Estimated by a model fitted to DFT

estimated hybrid DFT (HSE06) run on monoclinic ZrO2 [P21/c], As on O's site next to Zn on Zr's site (remark: shallow levels aren't counted) finished: trap level E_t − E_v (7+/5+) = 0.19 eV
ML-estimated hybrid DFT (HSE06) run on wurtzite AlN, complex formed by an indium substitutional on aluminum and a gallium substitutional on nitrogen (remark: shallow levels aren't counted) finished: trap level E_t − E_v (4+/3+) = 0.9 eV
ML-estimated hybrid DFT (HSE06) run on corundum (Al₂O₃), complex formed by a phosphorus substitutional on oxygen and a phosphorus substitutional on aluminum (remark: shallow levels aren't counted) finished: trap level E_t − E_v (7+/5+) = 0.11 eV